Estimated by a model fitted to DFT

We ran surrogate DFT-HSE06 on an interstitial Cl atom paired with a substitutional Ag atom in diamond cubic Si (Fd-3m, #227) and found that its complex binding energy ((Ag_Si–Cl_i)′ formed from Ag_Si′ + Cl_i×, positive means attraction) is 1.45 eV.
We ran ML-predicted DFT-HSE06 on an interstitial Na atom paired with a Cu-on-Zn substitution in wurtzite ZnO and found that its complex binding energy ((Cu_Zn–Na_i)× formed from Cu_Zn× + Na_i• + e⁻, positive means attraction) is 0.85 eV.
We ran ML-DFT-HSE06 on interstitial Cr next to interstitial H in wurtzite AlN (P63mc) and found that its complex binding energy ((Cr_i–H_i)′ formed from Cr_i× + H_i′, positive means attraction) is 0.56 eV.
When an interstitial Na atom paired with a Re-on-Sc substitution in bixbyite Sc2O3 is calculated with ML-predicted DFT-HSE06, the complex binding energy ((Re_Sc–Na_i)•••• formed from Re_Sc••• + Na_i•, positive means attraction) is -0.58 eV.
We ran ML-DFT-HSE06 on Na on Al's site next to interstitial Be in α-Al2O3 (R-3c) and found that its complex binding energy ((Na_Al–Be_i)′′ formed from Na_Al′′ + Be_i×, positive means attraction) is 0.37 eV.
When a Lu-on-In substitution paired with a B-on-In substitution in bixbyite In2O3 is calculated with ML-DFT-HSE06, the complex binding energy ((B_In–Lu_In)× formed from B_In× + Lu_In×, positive means attraction) is 0.18 eV.
When a missing Ga atom paired with a Fe-on-Ga substitution in cubic GaP is calculated with surrogate DFT-HSE06, the complex binding energy ((Fe_Ga–V_Ga)′′ formed from Fe_Ga× + V_Ga′′, positive means attraction) is 0.24 eV.
We ran surrogate DFT-HSE06 on interstitial Co next to interstitial Li in β-Ga2O3 (C2/m) and found that its complex binding energy (Fermi level at the host's own trapped hole's level, positive means attraction) is -0.68 eV.
We ran estimated DFT-HSE06 on an interstitial K atom paired with a C-on-N substitution in h-BN and found that its complex binding energy (neutral pair from neutral constituents, positive means attraction) is 4.49 eV.
We ran ML-DFT-HSE06 on an interstitial Li atom paired with an interstitial Li atom in ZB GaAs and found that its complex binding energy ((Li_i–Li_i)× formed from Li_i• + Li_i• + 2 e⁻, positive means attraction) is -0.12 eV.
When a B-on-C substitution paired with an Au-on-Si substitution in 4H-SiC is calculated with ML-predicted DFT-HSE06, the complex binding energy ((Au_Si–B_C)′′ formed from Au_Si′ + B_C′, positive means attraction) is 0.45 eV.
We ran ML-predicted DFT-HSE06 on an As-on-O substitution paired with an Al-on-Ce substitution in cubic CeO2 and found that its complex binding energy ((Al_Ce–As_O)′′ formed from Al_Ce′ + As_O′, positive means attraction) is 1.17 eV.